Machine-learning estimates, not calculations

* Fm-3m VN(100) on I4/mcm Ta2Si(101): ML-r2SCAN+rVV10 work of interfacial separation 2.5 J/m2
* Fm-3m HfN(100) on Im-3m K(110): ML-r2SCAN+rVV10 work of interfacial separation 0.4 J/m2
* rhombohedral Ni₃C (112̄3) covered by hexagonal Cd (0001): ML-r2SCAN+rVV10 work of interfacial separation 2.6 J/m2
* orthorhombic Fe₃Al₂Si₄ (010) covered by L10 NbIr (101): ML-r2SCAN+rVV10 work of interfacial separation 3.7 J/m2
* P42/mnm Ti2N(111) on P-3m1 HfTe2(0001): ML-r2SCAN+rVV10 work of interfacial separation 1.5 J/m2
* tetragonal BaAu₂O₄ (100) covered by monoclinic Pt₆Si₅ (001): ML-r2SCAN+rVV10 (remark: this method failed a lab check: work of separation) work of interfacial separation 4.4 J/m2
* bcc Na (111) covered by bcc Li (100): ML-r2SCAN+rVV10 work of interfacial separation 0.6 J/m2
* P21/m ZrTe3(001) on Fm-3m Cu(111): ML-r2SCAN+rVV10 work of interfacial separation 1.2 J/m2
* cubic TmAu (110) covered by orthorhombic PtGe₂ (110): ML-r2SCAN+rVV10 work of interfacial separation 2.4 J/m2
* hexagonal InN (0001)A covered by tetragonal CoPt (101): ML-r2SCAN+rVV10 (remark: this method failed a lab check: work of separation) work of interfacial separation 2.7 J/m2
* Cmc21 BaMgF4(010) on Pbcn CaB2O4(001): ML-r2SCAN+rVV10 work of interfacial separation 0.5 J/m2
* C15 LuIr₂ (100) covered by β′-TaRu (111): ML-r2SCAN+rVV10 work of interfacial separation 5.2 J/m2
* P6/mmm CoSn(10-10) on P63/mmc BN(0001): ML-r2SCAN+rVV10 (remark: this method failed a lab check: work of separation) work of interfacial separation 0.5 J/m2
* orthorhombic InPO₄ (001) covered by tetragonal LaOCl (001): ML-r2SCAN+rVV10 work of interfacial separation 0.5 J/m2
* I4/mcm Mo5Ge3(101) on P21/c MoO2(010): ML-r2SCAN+rVV10 work of interfacial separation 2.1 J/m2
* tetragonal ZnSnAs₂ (100) covered by tetragonal SrHCl (001): ML-r2SCAN+rVV10 work of interfacial separation 0.5 J/m2
* cubic Cu₃Au (100) covered by orthorhombic HfSi₂ (001): ML-r2SCAN+rVV10 work of interfacial separation 3.4 J/m2
* P42/mnm CrO2(100) on Fm-3m Ni(111): ML-r2SCAN+rVV10 work of interfacial separation 1.8 J/m2
* CuPd(110) on Al-ended Ti2AlN(0001) (211 MAX structure): ML-r2SCAN+rVV10 (remark: this method has passed no lab check, and failed one on pairs that react) work of separation (WoS) 4 J/m2
* chalcopyrite AgAlTe₂ (110) covered by cubic LaMg₂ (110): ML-r2SCAN+rVV10 (remark: this method failed a lab check: work of separation) work of interfacial separation 1.7 J/m2
* tetragonal PtS (110) covered by orthorhombic ZrPtGe (100): ML-r2SCAN+rVV10 (remark: this method failed a lab check: work of separation) work of interfacial separation 3.9 J/m2
* R-3m Ca2AsI(10-14) on Fm-3m GeTe(100): ML-r2SCAN+rVV10 work of interfacial separation 0.6 J/m2
* orthorhombic Pd₂B (101) covered by hexagonal Ru (101̄0): ML-r2SCAN+rVV10 work of interfacial separation 4.2 J/m2
* CsCl-type ThTe (111) covered by B20 PdGa (110): ML-r2SCAN+rVV10 work of interfacial separation 3 J/m2